Estimated by a model fitted to DFT

According to ML-predicted HSE06, the O_C–K_i complex in 4H-SiC (space group No. 186) has an Eb (neutral pair from neutral constituents, energy cost of separating the pair) of 1.03 eV.

At the ML-estimated HSE06 level, the In_Hf–Y_Hf complex in monoclinic HfO2 shows an Eb (Fermi energy at the conduction band edge, energy cost of separating the pair) of -0.15 eV.

According to ML-predicted HSE06, C on Ga's site next to Ti on Ga's site in wurtzite GaN (space group P63mc) has an Eb ((C_Ga–Ti_Ga)^{1+} formed from C_Ga^{1+} + Ti_Ga^{0}, energy cost of separating the pair) of 0.43 eV.

At the surrogate HSE06 level, the Ca_Zr–Ni_Zr complex in baddeleyite (ZrO2) shows an Eb ((Ca_Zr–Ni_Zr)^{2-} formed from Ca_Zr^{2-} + Ni_Zr^{0}, energy cost of separating the pair) of 0.56 eV.

At the ML-predicted HSE06 level, Sc on Hf's site next to a vacancy of Zr in HfZrO4 (space group Pc) (an ordered alloy) shows an Eb ((Sc_Hf–Va_Zr)^{2-} formed from Sc_Hf^{1-} + Va_Zr^{1-}, energy cost of separating the pair) of 0.06 eV.

According to surrogate HSE06, the Cl_O–Ga_O complex in corundum (Al2O3) has an Eb ((Cl_O–Ga_O)^{6+} formed from Cl_O^{1+} + Ga_O^{5+}, energy cost of separating the pair) of -1.32 eV.

According to estimated HSE06, interstitial Cu next to interstitial Si in diamond cubic Si (space group Fd-3m) has an Eb ((Cu_i–Si_i)^{2+} formed from Cu_i^{1+} + Si_i^{1+}, energy cost of separating the pair) of 0.35 eV.

According to ML-estimated HSE06, the Co_i–Li_i complex in GaAs has an Eb (Fermi energy at the valence band edge, energy cost of separating the pair) of -0.23 eV.